Machine-learning estimates, not calculations

Compound  Theory  Remark  W_sep [J/m²]
Bi2Al4O9(010) [Pbam] deposited on YScO3(001) [Pnma]  estimated r²SCAN+rVV10  -  0.8
V3Sb(110) [Pm-3n] deposited on Nb(100) [Im-3m]  estimated r²SCAN+rVV10  -  4.9
I4/mmm Gd2BiO2(001) on P42/mnm IrO2(101)  estimated r²SCAN+rVV10  -  4.2
ScNi2(100) [Fd-3m] deposited on PrPt2(100) [Fd-3m]  estimated r²SCAN+rVV10  -  3.6
Pt(001) on Sb2O3(100) (valentinite structure)  estimated r²SCAN+rVV10  this method failed a lab check: a work of adhesion's change between two substrates  1
Be(10-10) [P63/mmc] deposited on La4O4Se3(100) [Amm2]  estimated r²SCAN+rVV10  this method failed a lab check: work of separation  1
Nb(111) [Im-3m] deposited on BaMoO3(100) [Pm-3m]  estimated r²SCAN+rVV10  -  3.5
CoGa(110) [Pm-3m] deposited on KPrTe2(10-14) [R-3m]  estimated r²SCAN+rVV10  this method failed a lab check: work of separation  0.9
NbC(100) [Fm-3m] deposited on Tl2PtCl6(100) [Fm-3m]  estimated r²SCAN+rVV10  this method failed a lab check: work of separation  0.5
P63/mmc NbSe2(0001) on R-3m NaHF2(11-20)  estimated r²SCAN+rVV10  this method failed a lab check: work of separation  0.2
Ta2GaC(0001) [P63/mmc] deposited on YFeO3(110) [Pnma]  estimated r²SCAN+rVV10  this method failed a lab check: work of separation  3.2
P3121 GeO2(10-10) on P-3m1 Ba5Nb4O15(0001)  estimated r²SCAN+rVV10  -  1
Co(111) [Fm-3m] deposited on Y2C3(110) [I-43d]  estimated r²SCAN+rVV10  -  2.4
LaRh2(111) [Fd-3m] deposited on Co2MnGe(111) [Fm-3m]  estimated r²SCAN+rVV10  -  3.3
Ta4AlC3(0001) [P63/mmc] deposited on TaB(010) [Cmcm]  estimated r²SCAN+rVV10  -  5.9
Pd2B(010) [Pnnm] deposited on BeO(11-20) [P63mc]  estimated r²SCAN+rVV10  this method failed a lab check: work of separation  0.8
Ir(111) [Fm-3m] deposited on MgF2(101) [P42/mnm]  estimated r²SCAN+rVV10  this method failed a lab check: work of separation  0.7
ZnTe(110) [F-43m] deposited on BaBiO3(010) [C2/m]  estimated r²SCAN+rVV10  -  0.9
ThNi2(0001) [P6/mmm] deposited on BiPO4(0001) [P3121]  estimated r²SCAN+rVV10  this method failed a lab check: work of separation  2.6
Al(111) on MgAl2O4(001) (spinel structure)  estimated r²SCAN+rVV10  this method failed a lab check: a work of adhesion's change between two substrates  0.5
CuTe(001) [Pmmn] deposited on CoGa(110) [Pm-3m]  estimated r²SCAN+rVV10  -  1.1
Sn(100) [I41/amd] deposited on Sr3Sn2O7(100) [Cmcm]  estimated r²SCAN+rVV10  this method failed a lab check: work of separation  0.7
Pnma Sb2S3(100) on Cmce BaSiN2(010)  estimated r²SCAN+rVV10  -  0.5
HoRh(100) [Pm-3m] deposited on V3Sb(110) [Pm-3n]  estimated r²SCAN+rVV10  -  5